Properties predicted by machine learning (not first-principles results):

[ML-r2SCAN+rVV10] amorphous Zn74La16Mo10 oxynitride with 50% N (remark: a learned potential made the glass): Young's modulus = 87 GPa
[ML-r2SCAN+rVV10] amorphous indium gallium aluminum tin oxide (Ga/(In+Ga+Al+Sn) = 0.25, Al/(In+Ga+Al+Sn) = 0.23, Sn/(In+Ga+Al+Sn) = 0.16) (remark: a learned potential made the glass): Young's modulus = 121 GPa